Estimated by a model fitted to DFT

a P4/mmm NbIr(110)/Fmmm Rb<sub>2</sub>P<sub>3</sub>(111) junction was studied in ML-r2SCAN+rVV10 (remark: this method failed a lab check: work of separation), where its work of separation equals 1.94 J/m².

Within ML-r2SCAN+rVV10, a Fd-3m MgCu<sub>2</sub>(111)/P6<sub>3</sub>/mmc SrCuAs(11-20) junction (remark: this method failed a lab check: work of separation) is found to have a work of separation of 1.97 J/m².